Rough figures, taken from calculations and perturbed at random

crystal & symmetry & system & method & remark & result \\
\hline
α-Al2O3 & R-3c & La on Al's site next to interstitial H & approximate HSE06 hybrid DFT & - & pair binding energy for neutral defects (> 0 is attractive) -0.25 eV \\
hexagonal germanium oxide & - & H–Hf defect pair (H$_{\mathrm{i}}$–Hf$_{\mathrm{Ge}}$) & approximate HSE06 hybrid DFT & - & pair binding energy for Hf$_{\mathrm{Ge}}^{0}$ + H$_{\mathrm{i}}^{+1}$ ⇌ (Hf$_{\mathrm{Ge}}$–H$_{\mathrm{i}}$)$^{+1}$ (> 0 is attractive) 0.33 eV \\
alpha-quartz SiO2 & P3221 & Mg on Si's site next to interstitial Na & approximate HSE06 hybrid DFT & - & pair binding energy for Mg$_{\mathrm{Si}}^{-2}$ + Na$_{\mathrm{i}}^{+1}$ ⇌ (Mg$_{\mathrm{Si}}$–Na$_{\mathrm{i}}$)$^{-1}$ (> 0 is attractive) 2.74 eV \\
monoclinic zirconium oxide & - & N–Mg defect pair (N$_{\mathrm{O}}$–Mg$_{\mathrm{Zr}}$) & approximate HSE06 hybrid DFT & - & pair binding energy for E$_F$ = E$_v$ + E$_g$/2 (> 0 is attractive) -0.58 eV \\
wurtzite gallium(III) nitride & - & In–Be defect pair (In$_{\mathrm{Ga}}$–Be$_{\mathrm{Ga}}$) & approximate HSE06 hybrid DFT & - & pair binding energy for neutral defects (> 0 is attractive) -0.02 eV \\
monoclinic hafnium dioxide & #14 & F–Sr defect pair (F$_{\mathrm{i}}$–Sr$_{\mathrm{Hf}}$) & approximate HSE06 hybrid DFT & Sr_Hf–F_i(0) can rearrange into a lower defect; the host may rearrange around Sr_Hf–F_i(0); Sr_Hf–F_i can rearrange into a lower defect; the host may rearrange around Sr_Hf(0); the host may rearrange around F_i(0); F_i can rearrange into a lower defect & pair binding energy for Sr$_{\mathrm{Hf}}^{0}$ + F$_{\mathrm{i}}^{0}$ ⇌ (Sr$_{\mathrm{Hf}}$–F$_{\mathrm{i}}$)$^{0}$ (> 0 is attractive) 1.67 eV \\
monoclinic gallia & - & vacancy–In defect pair (V$_{\mathrm{O}}$–In$_{\mathrm{Ga}}$) & approximate HSE06 hybrid DFT & - & pair binding energy for neutral defects (> 0 is attractive) 0.5 eV \\
wurtzite aluminium nitride & - & vacancy–Si defect pair (V$_{\mathrm{N}}$–Si$_{\mathrm{Al}}$) & approximate HSE06 hybrid DFT & - & pair binding energy for Si$_{\mathrm{Al}}^{+1}$ + V$_{\mathrm{N}}^{0}$ ⇌ (Si$_{\mathrm{Al}}$–V$_{\mathrm{N}}$)$^{+1}$ (> 0 is attractive) 0.26 eV \\
zinc-blende SiGe & - & F–C defect pair (F$_{\mathrm{i}}$–C$_{\mathrm{Si}}$), an ordered alloy & approximate HSE06 hybrid DFT & C_Si–F_i(-1) can rearrange into a lower defect; C_Si(0) can rearrange into a lower defect; F_i can rearrange into a lower defect & pair binding energy for C$_{\mathrm{Si}}^{0}$ + F$_{\mathrm{i}}^{-1}$ ⇌ (C$_{\mathrm{Si}}$–F$_{\mathrm{i}}$)$^{-1}$ (> 0 is attractive) -0.09 eV \\
monoclinic HfZrO$_4$ (hafnium zirconate) & #7 & Y–W defect pair (Y$_{\mathrm{Zr}}$–W$_{\mathrm{Hf}}$), an ordered alloy & approximate HSE06 hybrid DFT & some electrons of W_Hf–Y_Zr(-5) may be the host's own; some electrons of W_Hf(-4) may be the host's own & pair binding energy for W$_{\mathrm{Hf}}^{-4}$ + Y$_{\mathrm{Zr}}^{-1}$ ⇌ (W$_{\mathrm{Hf}}$–Y$_{\mathrm{Zr}}$)$^{-5}$ (> 0 is attractive) -0.54 eV \\
diamond cubic Si & Fd-3m & Te on Si's site next to interstitial F & approximate HSE06 hybrid DFT & - & pair binding energy for Te$_{\mathrm{Si}}^{+1}$ + F$_{\mathrm{i}}^{-1}$ ⇌ (Te$_{\mathrm{Si}}$–F$_{\mathrm{i}}$)$^{0}$ (> 0 is attractive) 1.3 eV \\
rock-salt magnesia & - & oxygen divacancy (V$_{\mathrm{O}}$–V$_{\mathrm{O}}$) & approximate HSE06 hybrid DFT & - & pair binding energy for V$_{\mathrm{O}}^{+1}$ + V$_{\mathrm{O}}^{+1}$ ⇌ (V$_{\mathrm{O}}$–V$_{\mathrm{O}}$)$^{+2}$ (> 0 is attractive) 0.04 eV \\
4H-carborundum & #186 & O–Mg defect pair (O$_{\mathrm{C}}$–Mg$_{\mathrm{Si}}$) & approximate HSE06 hybrid DFT & - & pair binding energy for neutral defects (> 0 is attractive) 5.69 eV \\
bixbyite yttrium(III) oxide & - & Hf–F defect pair (Hf$_{\mathrm{Y}}$–F$_{\mathrm{O}}$) & approximate HSE06 hybrid DFT & - & pair binding energy for F$_{\mathrm{O}}^{-1}$ + Hf$_{\mathrm{Y}}^{+1}$ ⇌ (F$_{\mathrm{O}}$–Hf$_{\mathrm{Y}}$)$^{0}$ (> 0 is attractive) 0.22 eV \\
CuAu-I ordered InGaAs2 & P-4m2 & Si on In's site next to interstitial H, an ordered alloy & approximate HSE06 hybrid DFT & - & pair binding energy for neutral defects (> 0 is attractive) 0.59 eV \\
bixbyite In2O3 & Ia-3 & N on O's site next to Ti on In's site & approximate HSE06 hybrid DFT & - & pair binding energy for neutral defects (> 0 is attractive) 1.52 eV \\